compound & space group & case & method & result \\
\hline
Sr3Cu4Zn4 & Immm & (411) surface & ML-r2SCAN & vacuum work function 3.05 eV \\
Zn6FeRhO9 & P63/mmc & - & ML-r2SCAN+U & formation energy per atom -1.55 eV per atom \\